crystal	symmetry	case	theory	remark	result
amorphous Ca47W28Ti18Pd7	-	-	ML-DFT (r2SCAN)	a learned potential made the glass	energy of formation from the elements 0.25 eV/atom
La2HfPtO6	P21/c, No. 14	-	ML-hybrid DFT (HSE06)	-	m_h* 2.47 m₀
(C3GaN3F8)3(C3GaN3IF7)	P1	(101) surface	ML-r²SCAN+rVV10	-	surface energy 0.14 J/m2
C14H14CdN2O5	P-1	(1-30) surface	ML-r²SCAN+rVV10	-	ionisation energy 6.02 eV
GaAs0.125P0.625Sb0.25/ZnTe0.5625S0.4375, pseudomorphic on Ge(110)	-	-	ML-HSE06+SOC	this method failed a lab check	band offset VBM(GaAs0.125P0.625Sb0.25) − VBM(ZnS0.4375Te0.5625) 0.43 eV
Tl(0001) on B2O3(01−11) (trigonal boria structure)	-	-	ML-r²SCAN+rVV10	this method failed a lab check	interfacial work of separation 0.23 J/m2
Ru(0001) on YF3(001) (β-YF3 structure)	-	-	ML-r²SCAN+rVV10	this method failed a lab check	interfacial work of separation 0.80 J/m2
CaSiO3 (calcium metasilicate)	Pmmn, No. 59	N_O center	ML-hybrid DFT (HSE06)	further charges may be stable	(0/-1) thermodynamic transition level above the valence band edge 2.54 eV
GeIr2O6	Cmcm, No. 63	-	ML-DFT (r2SCAN)	-	plasma energy ħω_p 1.47 eV
amorphous Se41Ge30Te29	-	-	an ML model of a learned potential	-	density ρ 4.58 g/cm3
NiAl8	I4/mmm, No. 139	(110) slab	ML-DFT (r2SCAN)	-	work function 4.22 eV
Sc2SiAg	P63/mmc, No. 194	-	ML-r²SCAN, quasi-harmonic to first order	-	r2SCAN-calculated average linear thermal expansivity at T = 300 K 12.5 ×10⁻⁶ K⁻¹
Ca2Bi2S5	P21/c, No. 14	-	ML-r²SCAN+rVV10	-	m_h* 0.76 m₀
BaFe2Ge2	I4/mmm, No. 139	-	ML-DFT (r2SCAN)	-	modulus of elasticity in shear 35.6 GPa
In0.5Al0.5As/In0.9375Ga0.0625P on InAs(001)	-	-	ML-HSE06+SOC	this method failed a lab check	band offset CBM(In0.9375Ga0.0625P) − CBM(In0.5Al0.5As) -0.17 eV
Ba5GdBrO21	P-1, No. 2	-	ML-DFT (r2SCAN)	-	m_h* 10.6 m₀